{"compound": "La4TiSn3", "space_group": "Pmm2", "method": "ML-r²SCAN", "ρλ product along the best axis [×10⁻¹⁶ Ω m²]": 35.7}
{"compound": "MgAu6F", "space_group": "P4/mmm", "method": "ML-r²SCAN", "ρλ product along the best axis [×10⁻¹⁶ Ω m²]": 12.0}
{"compound": "BaAg3Se3", "space_group": "I4/m, No. 87", "method": "ML-r²SCAN+rVV10", "ρλ product along the best axis [×10⁻¹⁶ Ω m²]": 20.8}
{"compound": "Pd5Rh2Au4", "space_group": "C2/m, No. 12", "method": "ML-r²SCAN", "ρλ product along the best axis [×10⁻¹⁶ Ω m²]": 10.4}
{"compound": "Zr3Ni2AuS3", "space_group": "P-62m", "method": "ML-r²SCAN", "ρλ product along the best axis [×10⁻¹⁶ Ω m²]": 15.8}
{"compound": "Mg2Hf2Pt3", "space_group": "R-3m", "method": "ML-r²SCAN", "ρλ product along the best axis [×10⁻¹⁶ Ω m²]": 23.8}
{"compound": "Cu5Mo2Au5", "space_group": "R3m, No. 160", "method": "ML-r²SCAN", "ρλ product along the best axis [×10⁻¹⁶ Ω m²]": 11.6}
{"compound": "Sr3La8GaRh3", "space_group": "R3, No. 146", "method": "ML-r²SCAN", "ρλ product along the best axis [×10⁻¹⁶ Ω m²]": 38.8}
{"compound": "Pt2Ga9", "space_group": "Pc, No. 7", "method": "ML-r²SCAN", "ρλ product along the best axis [×10⁻¹⁶ Ω m²]": 17.2}
{"compound": "ordered Y2Al1.5In1.5Zn4", "space_group": "Cmce, No. 64", "method": "ML-r²SCAN", "ρλ product along the best axis [×10⁻¹⁶ Ω m²]": 18.6}
{"compound": "Au3Pt", "space_group": "Cmmm, No. 65", "method": "ML-r²SCAN", "ρλ product along the best axis [×10⁻¹⁶ Ω m²]": 8.7}
{"compound": "Nb2Al9Rh7Se3", "space_group": "P31m", "method": "ML-r²SCAN", "ρλ product along the best axis [×10⁻¹⁶ Ω m²]": 19.7}